Approximate values from a learned model for known or invented materials

When the interchange of one Co atom and one Sn atom in CoSn4 in Fdd2 (charge: 0) is calculated with ML-r2SCAN, the formation energy of a close antisite pair is 2.23 eV.

When Dy3NTe3 in P2_1/c is calculated with ML-r²SCAN+rVV10, the hole effective mass is 0.44 m₀.

When a TiAl3 contact on AlGaN2(10-10) is calculated with ML-r²SCAN with HSE06 band edges (remark: this method failed a lab check), the n-type barrier height is 1.39 eV.

We ran ML-HSE06 on MnV3B2TeO12 in P2 and found that its electronic contribution to the dielectric constant is 4.93.

When Zr4CN3 in P1 is calculated with ML-r²SCAN+rVV10, the predicted energy gap is 0.00 eV.

We ran ML-r²SCAN+rVV10 on Ge3Se64S33 glass (remark: a learned potential made the glass) and found that its modulus of elasticity is 10.6 GPa.

When Fe3Co4Si in Fd-3m is calculated with ML-r2SCAN, the mean linear CTE at 300 K is 8.3 10⁻⁶/K.

We ran ML-r²SCAN+rVV10 on the β-Mo2N(001)/α-CdP2(100) interface (remark: this method failed a lab check) and found that its work of separation W_sep is 1.69 J m-2.